ML estimates for possibly hypothetical materials (not simulated directly)

Calculations on a neutral missing N atom (VN) in tetragonal LaLiN (P4/mmm, No. 123) (under nitrogen-rich conditions) with ML-r2SCAN yield a formation energy E$_{f}$ of 3.5 eV. Calculations on a neutral O vacancy in GaSbO4 (Pna21) (O-rich) with ML-r2SCAN yield a formation energy E$_{f}$ of 3.5 eV. Calculations on a neutral missing O atom (VO) in cubic HeLu$_{2}$Hf$_{2}$O$_{7}$ (Fd$\bar{3}$m, No. 227) (under oxygen-rich conditions) with ML-r2SCAN yield a formation energy E$_{f}$ of 6.2 eV. With ML-r2SCAN+rVV10, we obtain for a neutral missing Ga atom (VGa) in tetragonal KGaAs$_{2}$ (I$\bar{4}$2d, No. 122) (under gallium-rich conditions) a formation energy E$_{f}$ of 2.3 eV. With ML-r2SCAN, we obtain for a neutral La vacancy in La3YO6 (Ia-3) (La-rich) a formation energy E$_{f}$ of 12.6 eV. Calculations on a neutral Au vacancy in Ta3Au2N (P4132) (Au-rich) with ML-r2SCAN yield a formation energy E$_{f}$ of 1.7 eV. Calculations on a neutral missing N atom (VN) in orthorhombic CaAl$_{2}$GeN$_{4}$ (Pmn2$_{1}$, No. 31) (under nitrogen-rich conditions) with ML-r2SCAN yield a formation energy E$_{f}$ of 3.9 eV. Calculations on a neutral missing Zr atom (VZr) in tetragonal Zr$_{2}$(BO$_{4}$)(PO$_{4}$) (I$\bar{4}$, No. 82) (under zirconium-rich conditions) with ML-r2SCAN yield a formation energy E$_{f}$ of 16.0 eV.